Machine-learning estimates, not calculations

[estimated hybrid DFT (HSE06)] hexagonal GaN, complex formed by Cl at the N position and Y at the Ga position (remark: shallow levels aren't counted): transition level ε(+2/0) measured from the VBM = 3.04 eV
[ML-predicted hybrid DFT (HSE06)] monoclinic HfO2 in P21/c, Nb on Hf's site next to Te on O's site (remark: shallow levels aren't counted): transition level ε(−1/−2) measured from the VBM = 5.53 eV